Estimates, from a fitted model

Columns: ML-estimated bandgap [electronvolts]; ML-estimated modulus of rigidity [gigapascals]; ML-estimated thermal conductivity κ [W/(m K)]; ML-estimated heat of formation [eV/atom]
La0.49Bi1.51S3 (space group C2/m) | 0.9 24.1 0.65 -0.8
LiTaCuO4 | 2.5 65 3.2 -2.3
NaOCl | 4.0 10.6 1.7 -1.1
Rb2Zn(GeSe3)2 | 2.2 11.3 0.72 -0.8
InBiS3 | 1.4 21.2 0.8 -0.52
MnVSbO5.4Se0.6 | 2.0 44.8 2.3 -1.9
KTmSnS3 | 2.1 21.8 1.0 -1.5
BaCuAsS3 | 2.1 19.8 0.8 -1.0
TmIn3O6 | 3.3 65 7.9 -2.4
Tl2GeAs2Se6 | 1.3 10.9 0.47 -0.27
K2MgSnSe4 | 2.4 12.2 1.0 -1.1
Ca3La2B4O12 | 6.6 46.9 2.7 -3.3
ZrNF (space group R-3m) | 3.1 81 6.8 -2.8
C0.96N0.04 (space group P6_3/mmc) | 2.3 80 80 0.04
RbP2SbS6 | 2.8 9.8 0.9 -0.59
SmB(PO4)2 | 7.8 50.0 3.2 -3.0
VCd2InO6 | 2.9 41.5 3.0 -1.9
SnH5CCl2.15Br0.85N2 | 3.1 6.0 1.0 -0.47
CaTa2P2O11 | 4.2 57 2.8 -3.0
Sr2ZnSbP (space group P2_1/m) | 1.0 25.6 1.4 -1.0
K3Al14CrSi2C14 | 1.8 86 8 -0.26
La2MoAs0.12N3.88 | 1.9 51 3.9 -1.2
YbY2As3Ni2O6 | 1.1 44.4 3.0 -2.3
Ba2Mo0.02Sm0.98InSe5 | 2.2 21.9 0.70 -1.8
Tl2Cu2S3O12 | 2.7 19.4 1.7 -1.3
Y4TiGe2O9F6 | 4.0 55 2.5 -3.5
Dy(InSe2)3 | 1.1 21.1 0.70 -1.0
Cs2LiMn0.92Ti0.08O4 | 2.2 16.6 1.1 -2.0
PrZn3As3 | 0.32 37.6 2.2 -0.65
BaSc3Se6Ag | 1.4 28.9 1.2 -1.7
Ba8Fe10B12O41 | 2.4 34.9 4.1 -2.5
Zn0.1Ge0.9Al2S4 | 2.9 22.3 1.7 -1.1